P63/mmc V2GaC(0001) on a Fm-3m ceria(111) substrate / ML-r²SCAN+rVV10 with HSE06 band edges (remark: this method failed a lab check) / n-SBH 0.73 eV
iridium oxide on top of germanium(111) / ML-DFT-r2SCAN / areal energy density of the interface -1.81 J/m2
a-SiO2/a-HfO2 heterostructure with a ternary oxide interlayer of 50 cation% Eu and 50 cation% Pm / ML-DFT-r2SCAN (remark: a learned potential made the glass; this method failed a lab check; the HfO2 is largely crystalline) / change in threshold voltage -0.494 V
ordered Cs0.5Li0.5GdS2 (Cmcm, #63) / ML-r²SCAN and r²SCAN+rVV10 / ε_∞ 4.92